ML estimates for possibly hypothetical materials

We ran ML-DFT-r2SCAN on monoclinic K1 Mg6 O24 P7 (P21/m) and found that its hole effective mass is 10.1 m_e.

We ran ML-r2SCAN+U+rVV10 on orthorhombic Br7 Ce2 Cs1 (Pnma) and found that its hole effective mass is 38 m_e.

We ran ML-DFT-r2SCAN on hexagonal Ac1 O9 W1 Y3 (P63) and found that its hole effective mass is 4.1 m_e.

We ran ML-DFT-r2SCAN on K2Lu4Cr6O25 (P-4m2) and found that its hole effective mass is 12.9 m_e.